Read every value below as a machine-learned estimate of what the stated method would give, not as a calculation or measurement. Some random noise has been added.

ML-HSE06 predicts the pairing energy (isolated neutral defects minus neutral pair, positive if bound) for the nearest-neighbour configuration of a single Ru atom replacing Zn and F substituting for Se in ZnSe to be about 0.8 eV.
With the ML-HSE06 functional, the pair binding energy (energy of the isolated neutral defects minus that of the neutral pair) for substitutional Ca on the Si site and one Sr atom in place of a host Ge atom in adjacent positions in the SiGe (F-43m) lattice works out to 2.04 eV.
Based on ML-r2SCAN, the segregation energy per dopant atom for amorphous Ta0.6Si0.4O2.3 on Si(001) with the Al_Si substitutional defect at the interface (remark: an idealized interface; a learned potential made the glass) is estimated at -0.8 eV.
This section concerns the nearest-neighbour configuration of a single Al interstitial and B occupying one Al site in α-Al2O3, whose pair dissociation energy (energy needed to split the neutral pair into isolated neutral defects) in ML-HSE06 is 2.8 eV.
Going by ML-HSE06, the defect-defect binding energy for As on the Ge sublattice as a nearest neighbour of substitutional O on the Ge site in SiGe (F-43m) (remark: all defects neutral) should be 0.5 eV.
For the pair binding energy of interstitial Fe and C substituting for Ge in adjacent positions in the Ge lattice (remark: all defects neutral), ML-HSE06 yields about 1.43 eV.
Evaluating the segregation energy (energy change on moving the dopant from inside the semiconductor to its most stable interface site) for substitutional Be where Rh2Sb (relaxed from COD 7222905) meets Si(110) (remark: an idealized interface) with ML-r2SCAN gives -1.8 eV.
In this work, the best-site segregation energy (interface minus semiconductor interior) for the Mo_i defect at the plane of contact between LaSi and Ge(110) (remark: an idealized interface) at the ML-r2SCAN level is -3.06 eV.
Estimated overall binding energy for the Ge4V cluster in silicon (remark: all defects neutral) (ML-HSE06): 1.27 eV.
For Sb(0001) on La2SiO5(100) (X1 oxyorthosilicate structure) with an amount of Si equivalent to 0.83 ML trapped beneath the film (remark: this method failed a lab check: a work of adhesion's change between two substrates), the relaxed separation work (lower of the values for leaving the impurity on the film or on the substrate) at the ML-r2SCAN+rVV10 level of theory is about 0.4 J/m2.
Using ML-HSE06, we find that the defect-defect binding energy for the 1NN complex of Mo at an interstitial site with the S-on-O substitution in monoclinic HfO2 (remark: all defects neutral) is 0.6 eV.
For the interface between RuAl(110) and Y-ended aluminium diboride-type YB2(11-21) containing 5.6 atoms of S per square nanometre (remark: this method has passed no lab check, and failed one on pairs that react), the work of separation after relaxation at the ML-r2SCAN+rVV10 level of theory is about 1.6 J/m².
We report the ML-HSE06 full dissociation energy (cost of separating the cluster into a vacancy and individual dopants, all neutral) for a cluster of three C and one N substituted next to a vacancy in Ge as 2.82 eV.
For the interface segregation energy (lowest-energy interface site minus semiconductor bulk site) for substitutional Zn at the interface of NbGe2 on Si(001) (remark: an idealized interface), the ML-r2SCAN value is -1.8 eV.
Property: pairing energy (isolated neutral defects minus neutral pair, positive if bound); system: a single N vacancy with the Mo-on-B substitution as its nearest neighbour in cubic BN; ML-HSE06 value: 3.96 eV.
In the ML-r2SCAN description of amorphous SnO2 on Si(001) with one Bi atom in place of a host Si atom at the interface (remark: an idealized interface; a learned potential made the glass), the segregation energy (energy change on moving the dopant from inside the semiconductor to its most stable interface site) is about -0.8 eV.
